Estimated by a model fitted to DFT

| Compound | Symmetry | Case | Method | Remark | Result |
|---|---|---|---|---|---|
| diamond (C) | - | oxygen on the carbon site next to interstitial potassium | estimated HSE06 | shallow levels aren't counted | (+2/+1) level measured from the valence band maximum 0.56 eV |
| beta-Si3N4 | - | nearest-neighbour pair of the Fe_i defect and substitutional Zr on the Si site | estimated HSE06 | shallow levels aren't counted | thermodynamic 0/-1 level above the valence band 4.24 eV |
| bixbyite In2O3 | Ia-3 | single C interstitial paired with Ta substituting for In at nearest-neighbour distance | ML-HSE06 | shallow levels aren't counted | +2/+1 thermodynamic level (from VBM) 2.25 eV |
| diamond cubic Si | Fd-3m | tellurium replacing a silicon atom paired with interstitial copper | ML-HSE06 | shallow levels aren't counted | transition level above valence band (+3/+2) 0.15 eV |